Formula & Symmetry & Theory & Im ε_inter at ħω = 1.5 eV \\
\hline
SnPt₄Ba₂As₃ & P4̄m2 & ML-r²SCAN & 16.9 \\
Co₃PtCa₂ & Pmm2 & ML-r²SCAN & 19.3 \\
ZnMgHf₄N₂ & P6₃/mmc & ML-r²SCAN & 23.0 \\
SrLaScGa4Si & Pm & ML-r²SCAN & 21.9 \\
In₃AgBa₃Ge₂ & P6̄2m & ML-r²SCAN & 32.0 \\
Ga₃CoSr₂Ge₄ & P4̄m2 & ML-r²SCAN & 22.6 \\
Ca3Ni4Au4 & I-43m & ML-r²SCAN & 26.3 \\
BaInAsRh₃ & I4/mmm & ML-r²SCAN & 23.1 \\
HfW & Cmmm & ML-r²SCAN & 20.7 \\
ZnPtLa₂ & P2₁/m & ML-r²SCAN & 21.4 \\
Pt₅Ca₆ & Immm & ML-r²SCAN & 27.6 \\
Sn₆Ag₆Mg & Immm & ML-r²SCAN & 35.8 \\
SnNiCoMn & F4̄3m & ML-r²SCAN & 7.7 \\
TiAsSe₄ & C2/m & ML-r2SCAN+rVV10 & 10.1 \\
Ru₃NiAs₆P₂ & P2/m & ML-r²SCAN & 11.3 \\
Y3Al2Fe2Pt5C3 & P4/mmm & ML-r²SCAN & 22.8 \\
Ti₂Zn₄Si₂Ir₇Pd & P4/mmm & ML-r²SCAN & 25.3 \\
WGa₆Ti₂N₇ & P4̄m2 & ML-r²SCAN & 7.8 \\
Ag23Sn3Se2F34 & P4/mmm & ML-r²SCAN & 0.62 \\
IrNi₂Fe₆Mn₄Zr₂ & C2/m & ML-r²SCAN & 31.8 \\
PtMn₃Mg₂ & P2/m & ML-r²SCAN & 27.2 \\
La₂As₃AuBi₄ & P4̄m2 & ML-r2SCAN+rVV10 & 25.4 \\
BaCa7Zn7Ga7Sn5Ir7 & C2 & ML-r²SCAN & 19.5 \\
PdGaMo & Fdd2 & ML-r²SCAN & 31.7 \\